Predictions of a model fitted to DFT for real and hypothetical materials.

ML-r2SCAN with HSE06 band edges run on CaBi₂V₂O₉ (Cmc2₁, No. 36), vanadium-site vacancy (remark: further charges may be stable) finished: (0/-1) charge transition level above the VBM = 1.52 eV
ML-DFT-r2SCAN run on Sr₂CaLa₂UN₆ (P2₁/c, No. 14) finished: m_h = 1.42 m0